Wherever a method is named below, the value is a machine-learned estimate of what it would give, not a calculation or measurement. Some random noise has been added.

The ML-estimated HSE06 functional places the capture energy (drop in energy on adding one neutral interstitial to the neutral cluster) for the dopant-decorated vacancy B3V in silicon-I after capturing a single Mn interstitial at about 2.8 eV.
Note that the ML-estimated HSE06 binding energy (positive if they attract) (between neutral defects) for the Mo–N complex (Mo_Ga–N_As) in cubic AsGa is about 0.80 eV.
Going by ML-estimated r²SCAN, the best-site segregation energy for the Ga-on-Si substitution at the interface that Si(111) forms with Sn (remark: an idealized interface) should be about -0.88 eV.
With ML-estimated r²SCAN, the segregation energy (minimum dopant energy over interface sites minus its energy within the semiconductor) for Ta at an interstitial site at the boundary between Ge(110) and a film of Mo (remark: an idealized interface) is -3.89 eV.
The short answer is that the ML-estimated HSE06 complex binding energy for neutral pair from neutral constituents (positive if bound) for H on Ge's site next to interstitial Zn in diamond-cubic Ge (Fd-3m) is 3.9 eV.
Property: best-site segregation energy; system: N on the Si sublattice placed at the ZrRh3-on-Si(100) interface (remark: an idealized interface); ML-estimated r²SCAN value: -2.61 eV.
With exchange and correlation described by ML-estimated r2SCAN+rVV10, the separation energy per unit area (after relaxation, impurity kept on the side that minimizes the energy) for an overlayer of K(110) on N-terminated ε-Fe2N-type Ta2N(0001) with Mg at a coverage of 1/3 ML at the buried interface (remark: this method has passed no lab check, and failed one on pairs that react) is 1.0 J/m².
Q: What is the ML-estimated HSE06 E_bind for neutral pair from neutral constituents (positive if bound) for the beryllium-chlorine pair (Be_{La}–Cl_{O}) in A-lanthanum sesquioxide? A: about 4.4 eV.
In ML-estimated HSE06, the cumulative binding energy associated with a vacancy decorated with two C and one Si on adjacent substitutional sites in α-Ge (remark: all defects neutral) is about 0.4 eV.
[ML-estimated HSE06] The binding energy E_b (energy cost of separating the pair) for neutral pair from neutral constituents for C on Sb's site next to Mg on Ga's site in zinc-blende GaSb (F-43m) is 0.5 eV.
